tetragonal CuGaS$_{2}$(103) with a hcp Lu(0001) overlayer, fit 2; ML-r2SCAN+rVV10 (remark: this method failed a lab check); separation work: 3.30 J m-2
orthorhombic CsS(010) with a fcc Al(111) overlayer; ML-r2SCAN+rVV10 (remark: this method failed a lab check); separation work: 0.58 J m-2
orthorhombic BaB$_{2}$Se$_{6}$(001) with a hexagonal InN(11-20) overlayer; ML-r2SCAN+rVV10 (remark: this method failed a lab check); separation work: 0.57 J m-2
cubic CsBr(100) with a rock-salt LiI(100) overlayer; ML-r2SCAN+rVV10 (remark: this method failed a lab check); separation work: 0.28 J m-2
cubic ZnS(110) with a hexagonal YB$_{2}$(10-10) overlayer; ML-r2SCAN+rVV10 (remark: this method failed a lab check); separation work: 1.93 J m-2
P63mc InN(10-10) on Fd-3m ZnAl2S4(100); ML-r2SCAN+rVV10 (remark: this method failed a lab check); separation work: 1.34 J m-2
cubic SrSe(100) with a tetragonal ZnGeAs$_{2}$(101) overlayer; ML-r2SCAN+rVV10 (remark: this method failed a lab check); separation work: 0.43 J m-2
Pnma YScO3(001) on Immm Sr2PdO3(001); ML-r2SCAN+rVV10 (remark: this method failed a lab check); separation work: 1.04 J m-2